crystal  method  remark  estimated Tauc gap [eV]
La$_{0.4}$Te$_{0.31}$Ta$_{0.29}$O$_{1.945}$ glass  ML-r²SCAN with HSE06's shift  a learned potential made the glass; this method failed a lab check  4.15
amorphous Se83Mo17 oxynitride with 28% N  ML-r²SCAN with HSE06's shift  a learned potential made the glass; this method failed a lab check  3.08
Ag$_{0.54}$Si$_{0.08}$S$_{0.38}$ glass  ML-r²SCAN with HSE06's shift  a learned potential made the glass; this method failed a lab check  1.47
amorphous Ag68Al17Te15 oxide  ML-r²SCAN with HSE06's shift  a learned potential made the glass; this method failed a lab check  2.40
Y$_{0.1}$As$_{0.75}$Te$_{0.15}$ glass  ML-r²SCAN with HSE06's shift  a learned potential made the glass; this method failed a lab check  0.95
Ge$_{0.23}$Si$_{0.27}$Te$_{0.12}$S$_{0.38}$ glass  ML-r²SCAN with HSE06's shift  a learned potential made the glass; this method failed a lab check  1.24
AlHfSiO$_{x}$N$_{y}$ glass (Al:Hf:Si = 43:30:27, O:N = 88:12)  ML-r²SCAN with HSE06's shift  a learned potential made the glass; this method failed a lab check  5.01
amorphous As9Ge8Te57Se26  ML-r²SCAN with HSE06's shift  a learned potential made the glass; this method failed a lab check  0.77